Calculated results with some random noise added

Compound  Space group  Case  Functional  Remark  Result
monoclinic hafnium(IV) oxide  P21/c  La substituting for Hf paired with Ba substituting for Hf  approximate HSE  the host may rearrange around Ba_Hf–La_Hf(0); the host may rearrange around Ba_Hf(0)  complex binding energy (energy cost of separating the pair) for Ba_Hf⁰ + La_Hf⁰ → (Ba_Hf–La_Hf)⁰ 0.63 eV
4H-SiC  P63mc  Mg on Si's site next to interstitial F  approximate HSE  -  E(0/+) - E_VBM 0.53 eV
alpha-quartz silicon(IV) oxide  P3221  Zr substituting for Si paired with C substituting for O  approximate HSE  C_O–Zr_Si(-1) has rearranged away from the named sites  complex binding energy (energy cost of separating the pair) for C_O⁻ + Zr_Si⁰ → (C_O–Zr_Si)⁻ 0.62 eV
gallium mononitride  -  Li interstitial defect paired with Li substituting for Ga  approximate HSE  -  complex binding energy (energy cost of separating the pair) for Li_Ga⁻ + Li_i⁺ → (Li_Ga–Li_i)⁰ 1.7 eV
elemental silicon  -  C–vacancy pair moving on the Si sublattice, q=0, unpaired electrons: 2  approximate HSE  If the spin changes on the way, to 0 unpaired electrons, the barrier in r2SCAN could be as low as 2.46 eV; If the spin changes on the way, to 0 unpaired electrons, the barrier in HSE06 could be as low as 2.37 eV  barrier to long-range migration in three dimensions 2.72 eV
alpha-aluminum(III) oxide  R-3c  Al monovacancy paired with C substituting for Al  approximate HSE  C_Al–v_Al(-3) may not be converged  E(3-/2-) - E_VBM 6.47 eV
monoclinic gallium sesquioxide  -  Ga self-interstitial paired with S substituting for O  approximate HSE  S_O–Ga_i(+7) may not be converged; S_O(+4) may not be converged; the host may rearrange around S_O(+4)  complex binding energy (energy cost of separating the pair) for S_O⁴⁺ + Ga_i³⁺ → (S_O–Ga_i)⁷⁺ -2.56 eV
monoclinic zirconium(IV) oxide  P21/c  interstitial Mn (Mn_i) diffusion, q=+3, unpaired electrons: 4  approximate r²SCAN  -  energy barrier for migration along [1 0 1] 2.05 eV
aluminium nitride  -  S substituting for N  approximate HSE  at or just beyond a band edge in HSE06  E(-/0) - E_VBM 5.58 eV